Surrogate-model predictions

When vanadium migration by the interstitial mechanism in Ga2O3 [C2/m] (β-phase, charge +1) is calculated with ML-predicted HSE, the migration barrier is 0.74 eV. When the Cd–vacancy pair moving on the Zr sublattice in tetragonal zirconium dioxide [No. 137] (net charge -6) is calculated with ML-estimated HSE, the migration barrier is 2.66 eV.